Machine-learning estimates, not calculations

According to ML-r2SCAN+rVV10, a film of zirconium (0001) on ZrO2-ended cubic perovskite-structured barium zirconate (001) (remark: this method failed a lab check: a work of adhesion's change between two substrates) has a reversible work per unit area to separate the interface into two free surfaces of 1.9 J/m².

According to ML-r2SCAN+rVV10, a palladium diarsenide (111)/Mn2Au (110) junction has a work per unit area to separate the interface into two free surfaces of 2.35 J/m².

According to ML-r2SCAN+rVV10, Fm-3m ThN(111) on P21/c Co2Al9(101) has a work per unit area to separate the interface into two free surfaces of 3.29 J/m².

At the ML-r2SCAN+rVV10 level, P6222 NbGe2(0001) on Fm-3m PaN(100) shows a work per unit area to separate the interface into two free surfaces of 2.52 J/m².

According to ML-r2SCAN+rVV10, a CoGa (110)/Cu2CdSiS4 (010) junction (remark: this method failed a lab check: work of separation) has a work per unit area to separate the interface into two free surfaces of 1.04 J/m².

At the ML-r2SCAN+rVV10 level, a platinum manganese (110)/titanium disilicide (001) [Fddd] junction shows a work per unit area to separate the interface into two free surfaces of 3.61 J/m².

At the ML-r2SCAN+rVV10 level, a film of cerium (001) on scheelite-structured hafnium germanate (001) (remark: this method failed a lab check: a work of adhesion's change between two substrates) shows a reversible work per unit area to separate the interface into two free surfaces of 2.89 J/m².

According to ML-r2SCAN+rVV10, a sodium antimonide (10-10)/ilmenite-type calcium stannate (0001) junction has a work per unit area to separate the interface into two free surfaces of 1.01 J/m².

According to ML-r2SCAN+rVV10, a TiRu (100)/rubidium chloride (100) junction (remark: this method failed a lab check: work of separation) has a work per unit area to separate the interface into two free surfaces of 0.54 J/m².

According to ML-r2SCAN+rVV10, a Co2FeGa (111)/indium nitride (10-10) junction (remark: this method failed a lab check: work of separation) has a work per unit area to separate the interface into two free surfaces of 3 J/m².

According to ML-r2SCAN+rVV10, a tantalum hemicarbide (01-11)/Fe3Al2Si4 (001) junction has a work per unit area to separate the interface into two free surfaces of 4.06 J/m².

According to ML-r2SCAN+rVV10, P63/mmc Mg(0001) on Fd-3m LaPt2(100) has a work per unit area to separate the interface into two free surfaces of 2.26 J/m².

At the ML-r2SCAN+rVV10 level, P-6m2 NbN(10-12) on I4/mmm Pt2Si(101) shows a work per unit area to separate the interface into two free surfaces of 3.67 J/m².

According to ML-r2SCAN+rVV10, a LaGa2 (0001)/bismuth iridate (111) junction has a work per unit area to separate the interface into two free surfaces of 4.25 J/m².

At the ML-r2SCAN+rVV10 level, a titanium hydride (101)/thallium fluoride (001) junction (remark: this method failed a lab check: work of separation) shows a work per unit area to separate the interface into two free surfaces of 0.77 J/m².

According to ML-r2SCAN+rVV10, a zirconium monosilicide (001)/potassium (111) junction has a work per unit area to separate the interface into two free surfaces of 0.72 J/m².

At the ML-r2SCAN+rVV10 level, a molybdenum mononitride (10-10)/bismuth oxychloride (001) junction (remark: this method failed a lab check: work of separation) shows a work per unit area to separate the interface into two free surfaces of 0.57 J/m².

At the ML-r2SCAN+rVV10 level, a FeNi3 (100)/gadolinium titanate (100) junction (remark: this method failed a lab check: work of separation) shows a work per unit area to separate the interface into two free surfaces of 1.7 J/m².

At the ML-r2SCAN+rVV10 level, a film of titanium aluminide (101) on silicon nitride (0001) (β-silicon nitride type) (remark: this method failed its lab check) shows a reversible work per unit area to separate the interface into two free surfaces of 2.93 J/m².

At the ML-r2SCAN+rVV10 level, a 1T'-MoTe2 (001)/Cu2MgSiSe4 (110) junction (remark: this method failed a lab check: work of separation) shows a work per unit area to separate the interface into two free surfaces of 0.27 J/m².

At the ML-r2SCAN+rVV10 level, a hafnium diboride (11-20)/strontium peroxide (001) junction (remark: this method failed a lab check: work of separation) shows a work per unit area to separate the interface into two free surfaces of 5.24 J/m².

According to ML-r2SCAN+rVV10, a film of iridium (111) on rutile-structured magnesium fluoride (110) (remark: this method failed a lab check: a work of adhesion's change between two substrates) has a reversible work per unit area to separate the interface into two free surfaces of 0.59 J/m².

At the ML-r2SCAN+rVV10 level, a film of tantalum (110) on Li-ended γ-LiAlO2-structured lithium aluminate (101) (remark: this method failed a lab check: a work of adhesion's change between two substrates) shows a reversible work per unit area to separate the interface into two free surfaces of 1.16 J/m².

At the ML-r2SCAN+rVV10 level, I4/mmm WSi2(001) on Pna21 BeSiN2(100) (remark: this method failed a lab check: work of separation) shows a work per unit area to separate the interface into two free surfaces of 2.42 J/m².

According to ML-r2SCAN+rVV10, I4/mmm Gd2BiO2(101) on Fm-3m RbI(100) (remark: this method failed a lab check: work of separation) has a work per unit area to separate the interface into two free surfaces of 0.44 J/m².

At the ML-r2SCAN+rVV10 level, a palladium (100)/Cu2CdGeTe4 (103) junction (remark: this method failed a lab check: work of separation) shows a work per unit area to separate the interface into two free surfaces of 2.61 J/m².

According to ML-r2SCAN+rVV10, P-3m1 CaCd2Sb2(0001) on F-43m CdS(111)B has a work per unit area to separate the interface into two free surfaces of 0.74 J/m².

According to ML-r2SCAN+rVV10, a silver (111)/indium antimonide (110) junction (remark: this method failed a lab check: work of separation) has a work per unit area to separate the interface into two free surfaces of 1.1 J/m².

According to ML-r2SCAN+rVV10, a Gd2BiO2 (101)/titanium diboride (10-12) junction has a work per unit area to separate the interface into two free surfaces of 2.44 J/m².

At the ML-r2SCAN+rVV10 level, a Ba2ZnN2 (001)/KYS2 (10-14) junction shows a work per unit area to separate the interface into two free surfaces of 1.19 J/m².

According to ML-r2SCAN+rVV10, a molybdenum (100)/LaMg (110) junction has a work per unit area to separate the interface into two free surfaces of 2.95 J/m².

At the ML-r2SCAN+rVV10 level, a ditungsten carbide (010)/Nb3S4 (10-10) junction shows a work per unit area to separate the interface into two free surfaces of 2.61 J/m².